Estimates for ideal, clean interfaces

ML-r²SCAN+rVV10 predicts that cubic Nb (110) on tetragonal NbPd3 (112) has a work of separation of 4.21 J m⁻².
ML-r²SCAN+rVV10 predicts that cubic Rh (111) on tetragonal Ta3B2 (111) has a work of separation of 5.37 J m⁻².
ML-r²SCAN+rVV10 predicts that Pnma NiSi(111) on Fm-3m Pt(111) has a work of separation of 4.45 J m⁻².
ML-r²SCAN+rVV10 gives Cmc21 MoP2(010) on Fm-3m Co2MnSn(110) a work of separation of 2.35 J m⁻².
ML-r²SCAN+rVV10 predicts that cubic Ti2C (100) on tetragonal Sn (100) has a work of separation of 2.37 J m⁻².
ML-r²SCAN+rVV10 gives cubic TmMg (110) on cubic Pd (110) a work of separation of 4.65 J m⁻².
ML-r²SCAN+rVV10 predicts that hexagonal NaO (10-10) on cubic GaSb (110) has a work of separation of 1.19 J m⁻².
ML-r²SCAN+rVV10 predicts that hexagonal Ru (10-11) on tetragonal Nb3Si (100) has a work of separation of 5.13 J m⁻².